# ML estimates for known or invented materials (not simulated directly)

With ML-r²SCAN, we obtain for the calcium–germanium anti-site defect pair in CaGe in Cmcm (charge: 0) an energy to exchange two nearby atoms of 4.68 eV.

Calculations on Mo4W2N3 in P-6m2 with ML-r²SCAN yield a mean linear thermal expansion at 300 K of 5.1 ppm/K.

With ML-r²SCAN, we obtain for BAs (001) with an Ir2Si overlayer an interface energy of 0.98 J/m².

With ML-r2SCAN+rVV10, we obtain for the (401) surface of K3SiTe3 in C2/m a surface energy of 0.30 J/m2.

With ML-HSE06, we obtain for a silicon substitutional on arsenic in CaAs2O6 in P-31m (remark: further charges may be stable) a transition level above valence band (0/-1) of 1.21 eV.

Calculations on NaNi5Bi3 in Cmcm with ML-r²SCAN yield a shear modulus of 24.7 GPa.

With ML-r²SCAN, we obtain for the (001) surface plane of CsLaRh4Si4 in P4/mmm a surface energy of 0.36 J/m2.

Calculations on a vacancy on the oxygen sublattice in BaSrTi2O6 in P4mm with ML-r2SCAN with HSE06 band edges (remark: further charges may be stable) yield a transition level above valence band (+1/0) of 3.39 eV.

Calculations on Cu4Si3O10 in I41/amd with ML-r2SCAN+U yield an electron effective mass of 19.4 m_e.

Calculations on ordered Ga0.875Al0.125Ge in F-43m with ML-PBEsol yield a bulk modulus of 64 GPa.

Calculations on the Al3Ca–a-SiO2 interface with ML-r²SCAN (remark: a learned potential made the glass) yield a unrelaxed work of separation of 1.60 J/m².

Calculations on two-layer TaFe2Te2 with ML-r2SCAN+rVV10 (remark: this method failed a lab check) yield a work of separation of 0.370 J/m².

With ML-r²SCAN, we obtain for AlB2Mo3C2 in C2/m a bulk modulus of 274 GPa.

Calculations on a-As49Ge16Te35 with ML-r2SCAN+rVV10 (remark: a learned potential made the glass) yield a density of 5.16 g/cm³.

With ML-r²SCAN, we obtain for the (20-21) surface plane of Nb4AuInC2 in P-6m2 a work function of 3.98 eV.

With ML-HSE06+SOC, we obtain for InGaAs (In content 18.75%)/In0.1875Al0.8125As0.8125Sb0.1875 grown on InAs0.625Sb0.375(001) (remark: this method failed a lab check) a hole barrier from the first layer into the second of 0.31 eV.

With ML-r2SCAN+rVV10, we obtain for Ta4InS10 in Cm a plasma frequency of 1.65 eV.

Calculations on the (10-11) surface of LiMg4Os2H13 in P63/mmc (from the bulk band edges) with ML-r²SCAN yield an ionization potential of 5.45 eV.

With ML-r2SCAN+rVV10 with HSE06 band edges, we obtain for InP (110) [F-43m] grown on AgAlTe2 (110) [I-42d] a valence offset (film less substrate) of -0.15 eV.

With ML-HSE06, we obtain for a nitrogen substitutional on sulfur in Ag2Ga2SeS3 in C2 (remark: further charges may be stable) a transition level above valence band (0/-1) of 0.46 eV.

Calculations on Ag (111) deposited on scheelite-type CaMoO4 (112) with ML-r2SCAN+rVV10 with HSE06 band edges yield an electron barrier of 0.74 eV.

With ML-DD-r2SCANH, we obtain for Na3ScF6 in P21/c an estimated band gap of 11.26 eV.

With ML-r²SCAN, we obtain for the crystalline Mo3NbC4–a-Al2O3 interface (remark: a learned potential made the glass) a unrelaxed work of separation of 0.90 J/m².

With ML-r²SCAN, we obtain for AuGaTeS in Cc a hole mass of 0.53 m_e.

Calculations on BaSrCaGaO6 in F-43m with ML-r2SCAN+U yield an estimated band gap of 0.00 eV.

Calculations on amorphous 38.5SiO2-37.3SrO-16.8Al2O3-7.5Y2O3 (mol%) with ML-r²SCAN (remark: a learned potential made the glass) yield an estimated gap with tail states of 4.28 eV.

Calculations on MgO (100) [Fm-3m] with an Y2SiO5 (10-1) [C2/c] overlayer with ML-r2SCAN+rVV10 (remark: this method failed a lab check) yield a work of separation of 0.83 J/m².

With ML-r²SCAN, we obtain for the (113) surface of SrAl2Ge2 in Pnma an adsorption energy of H by r2SCAN of -0.45 eV.

Calculations on CaGeSc2O6 in Pmn21 with ML-r2SCANh yield an electronic permittivity of 3.88.

With ML-r2SCAN+rVV10, we obtain for the (010) surface plane of Ti3NbAs2 in Pmc21 a work function of 4.12 eV.

Calculations on NaSbO3/CaSn0.5Ge0.5O3 grown on LaAl0.5Ga0.5O3(001) with an ML model of a dielectric-dependent hybrid+SOC (remark: this method failed a lab check) yield a hole barrier from the first layer into the second of -0.38 eV.

Calculations on Zr6NiRh5 in Immm with ML-r²SCAN yield a formation energy of -0.71 eV/atom.